Machine-learning estimates, not calculations

According to surrogate r2SCAN+rVV10, R-3m Pt2Te3 (0001) covered by Pnma PtSi (011) has a work of separation of 1 J/m².
At the surrogate r2SCAN+rVV10 level, R-3c Zr3O (10-11) covered by Pnma Nb2C (011) shows a work of separation of 3.4 J/m².
At the surrogate r2SCAN+rVV10 level, Pnnm FeP2 (101) covered by R-3m CaCN2 (11-20) shows a work of separation of 0.9 J/m².
At the surrogate r2SCAN+rVV10 level, Fm-3m LaSb(100) on P-6m2 GaSe(0001) (remark: this method failed a lab check: work of separation) shows a work of separation of 0.3 J/m².
At the surrogate r2SCAN+rVV10 level, P63/mmc WSe2 (0001) covered by Fd-3m YNi2 (111) (remark: this method failed a lab check: work of separation) shows a work of separation of 1.4 J/m².
According to surrogate r2SCAN+rVV10, P63/m Nb3S4 (10-10) covered by R-3m Bi (0001) has a work of separation of 1 J/m².
According to surrogate r2SCAN+rVV10, Pbcn W2C(010) on P4/mmm CoPt(100) has a work of separation of 4.7 J/m².
According to surrogate r2SCAN+rVV10, Pnma CaTiO3(010) on I-4 ZnAl2Se4(001) has a work of separation of 1.2 J/m².
At the surrogate r2SCAN+rVV10 level, I-42m Cu2CdSiTe4 (001) covered by Fm-3m Cu (111) (remark: this method failed a lab check: work of separation) shows a work of separation of 1.2 J/m².
At the surrogate r2SCAN+rVV10 level, P2/c MgWO4 (110) covered by P42/nmc HfO2 (100) shows a work of separation of 3 J/m².
At the surrogate r2SCAN+rVV10 level, Fm-3m BaO (100) covered by R32 Ni3S2 (10-11) (remark: this method failed a lab check: work of separation) shows a work of separation of 1.2 J/m².
At the surrogate r2SCAN+rVV10 level, I4/mcm Co2B(101) on P63/mmc Ti(0001) shows a work of separation of 5.8 J/m².